Values estimated by a neural network for materials that may not exist (not simulated directly)

Formula & Symmetry & Functional & Result \\
\hline
Hf8Zn3Bi2Sb5P6 & I-42m & ML-r2SCAN+rVV10 & enthalpy of formation -0.76 eV per atom \\
GaP(110) [F$\bar{4}$3m] deposited on FeSe$_{2}$(001) [Pnnm] & - & ML-r2SCAN+rVV10 with HSE06 band edges & VBO (GaP relative to FeSe$_{2}$) -0.05 eV \\